These calculated values have been blurred a little, so none is exact

{"compound": "cubic GaP", "system": "Cd on the Ga sublattice and a vacancy left by a missing P atom side by side", "method": "approximate HSE06", "remark": "v_P can rearrange into a lower defect", "reaction energy gain for Cd_Ga(-1) + v_P(+1) → Cd_Ga–v_P(0) [eV]": 0.81}
{"compound": "monoclinic HfO2", "system": "complex of an extra, interstitial N atom and an extra, interstitial N atom", "method": "approximate HSE06", "remark": "N_i can rearrange into a lower defect", "binding energy associated with N_i(+2) + N_i(+2) → N_i–N_i(+4) [eV]": -0.09}
{"compound": "zinc-blende GaAs", "space_group": "F-43m", "system": "Se_As-Sn_Ga complex", "method": "approximate HSE06", "binding energy for Se_As(+1) + Sn_Ga(+1) → Se_As–Sn_Ga(+2) [eV]": -0.25}
{"compound": "4H-SiC", "space_group": "P63mc", "system": "nearest-neighbour configuration of Si substituting for C and a single Al atom replacing Si", "method": "approximate HSE06", "remark": "Al_Si–Si_C(+4) may not be converged", "energy released by the reaction Al_Si(0) + Si_C(+1) + 3 h⁺ → Al_Si–Si_C(+4) [eV]": 1.69}
{"compound": "silicon", "system": "As in place of one Si atom paired with a N_Si substitution", "method": "approximate HSE06", "equilibrium binding energy at the conduction band's bottom [eV]": 1.48}
{"compound": "monoclinic ZrO2", "system": "silicon in place of one zirconium atom beside substitutional niobium on the zirconium sublattice", "method": "approximate HSE06", "binding energy of the +2 complex [eV]": 0.31}
{"compound": "wurtzite AlN", "space_group": "P63mc", "system": "Zn on Al's site next to Zr on Al's site", "method": "approximate HSE06", "binding energy when E_F lies at the conduction band's bottom [eV]": 0.01}
{"compound": "Hf0.5Zr0.5O2 in hafnia's polar orthorhombic form, with Hf and Zr in alternate (001) planes", "system": "Mg on Hf's site next to Y on Zr's site", "method": "approximate HSE06", "remark": "the host may rearrange around Mg_Hf(0)", "binding energy (attraction positive) for Mg_Hf(0) + Y_Zr(-1) → Mg_Hf–Y_Zr(-1) [eV]": 0.36}
{"compound": "cubic InP", "space_group": "F-43m", "system": "O occupying one P site and substitutional P on the In site on neighbouring sites", "method": "approximate HSE06", "binding energy, neutral complex from neutral partners [eV]": 1.66}
{"compound": "cubic BN", "system": "single S atom replacing N as a nearest neighbour of a single C atom replacing B", "method": "approximate HSE06", "remark": "C_B–S_N can rearrange into a lower defect", "fixed-charge binding energy for C_B(0) + S_N(+1) → C_B–S_N(+1) [eV]": 0.4}
{"compound": "wurtzite GaN", "system": "aluminum in place of one gallium atom next to tin in place of one gallium atom", "method": "approximate HSE06", "pair binding energy at total charge +1 [eV]": -0.02}
{"compound": "molybdenite (MoS2)", "space_group": "P63/mmc", "system": "substitutional F on the S site in the first coordination shell of substitutional F on the S site", "method": "approximate HSE06", "association energy for F_S(-1) + F_S(0) → F_S–F_S(-1) [eV]": 0.53}
{"compound": "hafnon, HfSiO4", "system": "Ti_Hf-V_Si pair", "method": "approximate HSE06", "remark": "Ti_Hf–v_Si can rearrange into a lower defect; v_Si can rearrange into a lower defect", "energy released by the reaction Ti_Hf(0) + v_Si(-1) → Ti_Hf–v_Si(-1) [eV]": 0.62}
{"compound": "tetragonal SrTiO3", "system": "Mg on Ti's site next to Nb on Ti's site", "method": "approximate HSE06", "remark": "sensitive to the host's soft mode; the perfect host can distort, which the reference lacks; the host may rearrange around Mg_Ti(0)", "neutral-state association energy [eV]": 2.17}
{"compound": "hexagonal GeO2", "system": "interstitial H next to interstitial H", "method": "approximate HSE06", "binding energy of the neutral pair [eV]": 2.94}
{"compound": "wurtzite BeO", "system": "nearest-neighbour configuration of the V_O defect and the Li-on-Be substitution", "method": "approximate HSE06", "remark": "some electrons of Li_Be–v_O(-4) may be the host's own; Li_Be–v_O(-4) has rearranged away from the named sites; Li_Be–v_O(-4) may not be converged; v_O(-3) has rearranged away from the named sites", "reaction energy gain for Li_Be(-1) + v_O(-3) → Li_Be–v_O(-4) [eV]": -1.47}